Neural-network predictions for materials that may not exist (not first-principles results).

ML-r2SCAN meta-GGA predicts that a neutral N vacancy in Sc2HfN3 (space group P63/mmc) (N-rich) has a formation energy E$_f$ of 4.32 eV.